Estimated by a model fitted to DFT

Compound & Theory & Remark & Work of separation [J/m²] \\
\hline
monoclinic Ni3Sn4(20-1) on a tetragonal BiOBr(001) substrate & ML-estimated r2SCAN+rVV10 & this method failed a lab check: work of separation & 0.37 \\